# Output of a DFT surrogate for known or invented materials

A neutral O vacancy in Ag2Bi4Mo3O16 (Pna21) (O-rich) was studied in ML-r2SCAN+rVV10, where its E_form equals 3.26 eV.
the junction between AgNbₓSb₁₋ₓO₃ (x = 0.5) and BaSnO₃ grown on SrZrO₃(001) was studied in an ML model of a dielectric-dependent hybrid + spin-orbit coupling (remark: this method failed a lab check), where its valence band offset ΔE_v (positive if lower in BaSnO₃) equals 0.85 eV.